Estimated by a model fitted to DFT

When the F(i)–La(Hf) pair in ferroelectric orthorhombic HfO2 is calculated with ML-hybrid DFT (HSE06), the pairing energy (positive = bound) for Fermi energy at the conduction band edge is 0.47 eV.